formula	symmetry	case	functional	remark	result
K2LiCuH4	Fddd, No. 70	-	ML-r²SCAN	-	electron effective mass m_n* (density of states) 0.83 m_e
CdNbF6	P312, No. 149	-	ML-r²SCAN	-	width of the largest phonon bandgap 61 cm⁻¹
ZrPd7	Fm-3m, No. 225	-	ML-r²SCAN	-	CIELAB lightness L* 81.2
La14YPd18W3	P3	-	ML-r²SCAN	-	interband imaginary permittivity ε″ at 0.5 eV 70
Sr3Mg2Cu2As4	P-3m1, No. 164	300 K	ML-r²SCAN	-	lattice contribution to the thermal conductivity 4.0 W/mK
Ac4Te5S	Immm	-	ML-r2SCAN+rVV10	-	c-axis hole effective mass 1.03 m_e
C10H6Br2O2	P-1, No. 2	-	ML-r²SCAN	-	r²SCAN bandgap excluding SOC 2.77 eV
C14H18Cl2O3Se	P-1, No. 2	-	ML-r2SCAN with spin–orbit coupling	-	r2SCAN band gap with spin-orbit coupling 3.37 eV
Mg5RhAg4	P4/mmm, No. 123	-	ML-r²SCAN	-	mean ε2 over 800–2500 nm (interband only, no Drude term) 32.4
ZrScIrSn	I-4m2	-	ML-r²SCAN	-	S-wave velocity V_S 2.37 km s⁻¹
Ba2CaGa4Si3	P-4m2, No. 115	-	ML-r²SCAN	-	quasi-static Q_LSPR (−ε_1/ε_2) at 633 nm 0.06
TlAl3Sb4	P-43m	-	ML-HSE06	-	below-bandgap Fresnel reflectance 0.302
Mo3CrB4	Imm2, No. 44	-	ML-r²SCAN	-	energy of cohesion 6.16 eV/atom
Zr2Mn3Ir	R-3m, No. 166	-	ML-r²SCAN	-	best-axis ρλ 15.7 ×10⁻¹⁶ Ω m²
Cs3(B12H12)Br	R-3m, No. 166	-	ML-r²SCAN	-	density of states effective mass of holes 7.6 m_e
SrPdGe3	I4mm, No. 107	-	ML-r²SCAN	-	root-mean-square Fermi velocity 8.0 ×10⁵ m/s
Hf2MnFeSi2C	Cm, No. 8	-	ML-r²SCAN	-	Poisson's ratio 0.225
Pm-3m NbIr3(100) on Fm-3m Ir2P(100)	-	-	ML-r2SCAN+rVV10	-	work function difference (NbIr3 minus Ir2P) -0.08 eV
ordered Sc2Te2.5S0.5	Cm, No. 8	-	ML-r2SCAN+rVV10	probably metallic, and in good metals electrons carry most of the heat	minimum phonon thermal conductivity 0.492 W/mK
Y2Sc3Zn3As2Pd2	R-3, No. 148	-	ML-r²SCAN	-	interband imaginary permittivity ε″ at 1.5 eV 17.5
AgInI2	C2/m, No. 12	-	ML-r2SCAN+rVV10	-	cohesive energy with SOC 2.33 eV/atom
YCu3B2	P6/mmm, No. 191	-	ML-r²SCAN	-	energy of the lowest plasmon mode 15.0 eV
Fe4Pd4P	I4/mmm, No. 139	-	ML-r²SCAN	-	DOS at E_F 0.599 per eV per atom
WRu4OsC3	Cmc21, No. 36	-	ML-r²SCAN	-	Young's modulus of elasticity 522 GPa